Estimated by a model fitted to DFT

At the surrogate r2SCAN level, the interstitial Au atom in the +1 charge state in monoclinic HfO2 shows an activation energy for migration of 2.5 eV.
According to ML-HSE06, a nearest-neighbor pair of a Be interstitial and a Sn_Al substitution in α-Al2O3 has a binding energy (positive if they attract) (Sn_Al(+1) + Be_i(+2) → Sn_Al–Be_i(+3)) of -0.87 eV.
According to ML-HSE06, one P atom in place of a host C atom as a nearest neighbour of a single C vacancy in 4H-SiC has a complex binding energy for total charge 0 of 1.39 eV.